Surrogate-model predictions

| Compound | Symmetry | Case | Theory | Binding energy of the complex (Zr_{Hf}^0 + F_{i}^0 ⇌ (Zr_{Hf}-F_{i})^0, positive = bound) [eV] |
|---|---|---|---|---|
| hafnium oxide (HfO2) | Pca2_1 | zirconium–fluorine defect pair (Zr_{Hf}–F_{i}) | ML-DFT-HSE06 | 0 |